Estimates, from a fitted model

Columns: ML-estimated elastic constant C33 [GPa]; ML-estimated bulk modulus [GPa]; ML-estimated enthalpy of formation from the elements [eV atom⁻¹]; ML-estimated highest Γ-point phonon frequency [cm⁻¹]
CaCoC₂O₆: 118, 100, -2.01, 1500
BKN₂Rb₂: 52, 31, -0.58, 1600
B₀.₄Au₀.₆N: 137, 66, 0.17, 1500
FeSmS₃ (R-3c, no. 167): 127, 80, -1.47, 360
F₂: 11.0, 4.0, -0.22, 1100
Sr(HSe)2 (P-3m1): 27.0, 20, -0.96, 2700
SeSb: 39.1, 40, -0.23, 200
Mg₀.₀₀₄₆Sc₀.₀₃₀₅Zr₀.₀₃₅Al₀.₉₃N: 332, 190, -1.64, 810
MnZn2: 143, 90, -0.09, 240
LuCo2N3: 367, 190, -0.63, 700
Mn₂HoB₂C: 300, 160, -0.51, 900
Mg₂Sr₂As₂O (I4/mmm, no. 139): 108, 60, -1.67, 410
Mg₀.₀₆₁₇Sr₀.₀₀₁₃Zr₀.₀₆₃Al₀.₈₇₄N: 327, 190, -1.61, 840
InTiTaO₆: 368, 190, -2.81, 860
V₂CaF₁₀: 64, 26, -3.28, 760
PrTi4Al8: 198, 100, -0.46, 370
ZrZnO3: 264, 180, -2.97, 690
As₅Si₃ (I4/mcm, no. 140): 102, 47, -0.11, 440
CaPb2 (P63/mmc): 62, 37, -0.44, 140
Cs₃Cd₀.₂Mn₀.₈Br₅: 25.9, 14, -1.84, 180
Ti₀.₉₇Zr₀.₀₃B₂: 450, 250, -1.10, 880
Zr3AuI3N4: 73, 54, -1.17, 830
Sr2NiGe2O7: 146, 90, -2.40, 880
Hg₄Cs₂I₄Br₃: 24.6, 12, -0.85, 210
InAsSe4: 37.8, 21, -0.28, 290
Al₂Co₂YbC (I4/mmm, no. 139): 241, 140, -0.47, 640